Provenance: each value below was estimated by a machine-learned model emulating the named method, and none was calculated or measured. Some random noise has been added.

With the ML-estimated r2SCAN functional, the dopant segregation energy (positive if the dopant prefers the semiconductor interior to every interface site) for Sn at a site normally held by Si at the interface of Si(001) with an overlayer of Co (remark: an idealized interface) works out to -1.8 eV.
Going by ML-estimated r2SCAN, the interface segregation energy (referenced to the dopant inside the semiconductor, negative if the best interface site attracts it) for B substituting for Ge at the interface that Ge(110) forms with V3Ge (remark: an idealized interface) should be -0.7 eV.
What does ML-estimated r2SCAN give for the segregation energy (dopant energy at the best interface site minus that inside the semiconductor) of one Cl atom in an interstitial position located at the Si(001)/LaC2 boundary (remark: an idealized interface)? -5.1 eV.
System: an extra C atom between lattice sites in the interfacial region of amorphous Lu0.8Nb0.2O1.7/Ge(001) (remark: an idealized interface; a learned potential made the glass); functional: ML-estimated r2SCAN; best-site segregation energy: -1.95 eV.
The ML-estimated r2SCAN interface segregation energy for Ga occupying one Si site located at the Si(110)/CuS2 boundary (remark: an idealized interface) is -0.9 eV.
In the ML-estimated r2SCAN description of an interface between Sn and Si(001) containing the Co_i defect (remark: an idealized interface), the dopant segregation energy (positive if the dopant prefers the semiconductor interior to every interface site) is -1.4 eV.
For the Mo interstitial at the interface of SiGe(110) with an overlayer of ZrSi2 (C49) (remark: an idealized interface), ML-estimated r2SCAN gives the interface segregation energy as -2.7 eV.
Property: best-site segregation energy (interface minus semiconductor interior); system: the Au_i defect where Be5Au (relaxed from COD 1510596) meets Si(110) (remark: an idealized interface); ML-estimated r2SCAN value: -2.3 eV.
In the ML-estimated r2SCAN description of one Ga atom in place of a host Si atom where YIn3 meets Si(110) (remark: an idealized interface), the segregation energy (final minus initial energy as the dopant leaves the semiconductor interior for the best interface site) is -0.8 eV.
Based on ML-estimated r2SCAN, the segregation energy (energy change on moving the dopant from inside the semiconductor to its most stable interface site) for one As atom in place of a host Ge atom placed at the amorphous AlLaO3-on-Ge(001) interface (remark: an idealized interface; a learned potential made the glass) is estimated at about -0.5 eV.
Method: ML-estimated r2SCAN; property: energy of segregation (dopant at the optimal interface site minus dopant in the semiconductor); structure: the Yb/Si(111) interface with Bi on a host lattice site (remark: an idealized interface); value: -1.1 eV.
For the segregation energy per atom (most stable interface position minus a position inside the semiconductor) of an extra Zn atom between lattice sites at the interface between YRh and Si(001) (remark: an idealized interface), ML-estimated r2SCAN yields -2.4 eV.
If ML-estimated r2SCAN is used for ScGe on Si(110) with an extra Cu atom between lattice sites at the interface (remark: an idealized interface), the resulting segregation energy is about -1.1 eV.
System: a single Al atom replacing Si at an interface site in the Zr5Ge3 (Mn5Si3 type)/Si(110) stack (remark: an idealized interface); functional: ML-estimated r2SCAN; segregation energy (negative when the best interface site is more stable than a site inside the semiconductor): -1.30 eV.
At the ML-estimated r2SCAN level, the best-site segregation energy (interface minus semiconductor interior) for an interface between amorphous Ta0.8B0.2O2.3 and Si3Ge(001) containing Te on a host lattice site (remark: an idealized interface; a learned potential made the glass) is -1.3 eV.
